Machine-learning estimates for known or invented materials

Bi₂FeMnO₆ (space group No. 14), (010) slab, from the bulk band edges / ML-HSE06 / valence band maximum below the vacuum level: 5.97 eV
Al (space group P63/mmc), dilute W solute / ML-r2SCAN / enthalpy of dissolution of the solute from its elemental form: 0.09 eV
CaSn₃O₄ (space group No. 190) / ML-r2SCAN / conduction-band effective mass: 0.55 m₀
lead tin fluoride (PbSnF₄) (space group No. 140) / ML-HSE06 / ε∞: 3.39